Surrogate-model predictions for known or invented materials (not calculations)

| formula | functional | remark | predicted Tauc gap [eV] |
|---|---|---|---|
| amorphous 75.7SiO$_2$-8.1Sc$_2$O$_3$-16.2ZrO$_2$ (mol%) | ML-r2SCAN with HSE06's shift | a learned potential made the glass; this method failed a lab check | 5.95 |
| amorphous Si$_{0.59}$La$_{0.23}$Ba$_{0.18}$O$_{0.888}$N$_{0.544}$ | ML-r2SCAN with HSE06's shift | a learned potential made the glass; this method failed a lab check | 4.31 |
| amorphous 53SrO-47HfO$_2$ (mol%) | ML-r2SCAN with HSE06's shift | a learned potential made the glass; this method failed a lab check | 5.19 |
| amorphous Ge$_{49}$As$_{20}$Se$_{19}$Te$_{12}$ | ML-r2SCAN with HSE06's shift | a learned potential made the glass; this method failed a lab check | 0.49 |
| amorphous Hf40Y25Sc18Al17 oxide | ML-r2SCAN with HSE06's shift | a learned potential made the glass; this method failed a lab check | 5.57 |
| amorphous Zr65Y22Mg13 oxide | ML-r2SCAN with HSE06's shift | a learned potential made the glass; this method failed a lab check | 5.23 |
| amorphous Ba$_{12}$Te$_{57}$Se$_{31}$ | ML-r2SCAN with HSE06's shift | a learned potential made the glass; this method failed a lab check | 0.83 |
| amorphous 79PbO-21ZrO$_2$ (mol%) | ML-r2SCAN with HSE06's shift | a learned potential made the glass; this method failed a lab check | 2.75 |
| amorphous Ge$_{31}$S$_{31}$Se$_{38}$ | ML-r2SCAN with HSE06's shift | a learned potential made the glass; this method failed a lab check | 1.85 |
| amorphous 92.3Ta$_2$O$_5$-7.7SiO$_2$ (mol%) | ML-r2SCAN with HSE06's shift | a learned potential made the glass; this method failed a lab check | 4.69 |
| amorphous B$_{0.57}$Hf$_{0.28}$Zr$_{0.15}$O$_{0.686}$N$_{0.686}$ | ML-r2SCAN with HSE06's shift | a learned potential made the glass; this method failed a lab check | 3.67 |
| amorphous Ge$_{18}$Se$_{29}$S$_{53}$ | ML-r2SCAN with HSE06's shift | a learned potential made the glass; this method failed a lab check | 2.09 |
| amorphous Te86Nb14 oxide | ML-r2SCAN with HSE06's shift | a learned potential made the glass; this method failed a lab check | 3.54 |
| silicon zirconium oxynitride glass (Zr/(Si+Zr) = 0.24, N/(N+O) = 0.8) | ML-r2SCAN with HSE06's shift | a learned potential made the glass; this method failed a lab check | 3.49 |
| amorphous 74.7HfO$_2$-9.9Ta$_2$O$_5$-15.4MgO (mol%) | ML-r2SCAN with HSE06's shift | a learned potential made the glass; this method failed a lab check | 5.08 |
| amorphous 44TiO$_2$-30ZrO$_2$-26HfO$_2$ (mol%) | ML-r2SCAN with HSE06's shift | a learned potential made the glass; this method failed a lab check | 4.25 |
| amorphous Ta70Ti24Hf6 oxide | ML-r2SCAN with HSE06's shift | a learned potential made the glass; this method failed a lab check | 4.40 |
| amorphous Fe$_9$Se$_{91}$ | ML-r2SCAN with HSE06's shift | a learned potential made the glass; this method failed a lab check | 1.40 |
| amorphous 71.1TiO$_2$-25.8SiO$_2$-3.1Nb$_2$O$_5$ (mol%) | ML-r2SCAN with HSE06's shift | a learned potential made the glass; this method failed a lab check | 4.21 |
| amorphous 72.4ZrO$_2$-19.5TiO$_2$-8.1La$_2$O$_3$ (mol%) | ML-r2SCAN with HSE06's shift | a learned potential made the glass; this method failed a lab check | 4.53 |
| amorphous 94.2ZrO$_2$-5.8Sc$_2$O$_3$ (mol%) | ML-r2SCAN with HSE06's shift | a learned potential made the glass; this method failed a lab check | 5.09 |
| amorphous 33.8B$_2$O$_3$-30.3BaO-31.7SiO$_2$-4.1Al$_2$O$_3$ (mol%) | ML-r2SCAN with HSE06's shift | a learned potential made the glass; this method failed a lab check | 6.66 |
| aluminum zirconium silicon oxynitride glass (Zr/(Al+Zr+Si) = 0.18, Si/(Al+Zr+Si) = 0.08, N/(N+O) = 0.06) | ML-r2SCAN with HSE06's shift | a learned potential made the glass; this method failed a lab check | 5.07 |
| amorphous Si$_4$Se$_{96}$ | ML-r2SCAN with HSE06's shift | a learned potential made the glass; this method failed a lab check | 1.50 |
| amorphous Sn$_{17}$Se$_{83}$ | ML-r2SCAN with HSE06's shift | a learned potential made the glass; this method failed a lab check | 1.30 |
| amorphous B$_{0.46}$Al$_{0.31}$Si$_{0.23}$O$_{1.277}$N$_{0.225}$ | ML-r2SCAN with HSE06's shift | a learned potential made the glass; this method failed a lab check | 5.94 |
| amorphous Hf$_{0.84}$Mg$_{0.11}$Al$_{0.05}$O$_{1.729}$N$_{0.091}$ | ML-r2SCAN with HSE06's shift | a learned potential made the glass; this method failed a lab check | 4.76 |
| amorphous 84.2ZnO-10.5GeO$_2$-5.3La$_2$O$_3$ (mol%) | ML-r2SCAN with HSE06's shift | a learned potential made the glass; this method failed a lab check | 2.79 |
| amorphous 60.9ZrO$_2$-30.4HfO$_2$-8.7Sc$_2$O$_3$ (mol%) | ML-r2SCAN with HSE06's shift | a learned potential made the glass; this method failed a lab check | 5.17 |
| amorphous 63SiO$_2$-37HfO$_2$ (mol%) | ML-r2SCAN with HSE06's shift | a learned potential made the glass; this method failed a lab check | 6.17 |
| amorphous Hf39Nb39Al22 oxide | ML-r2SCAN with HSE06's shift | a learned potential made the glass; this method failed a lab check | 4.36 |
| amorphous Zr93Ge7 oxide | ML-r2SCAN with HSE06's shift | a learned potential made the glass; this method failed a lab check | 5.07 |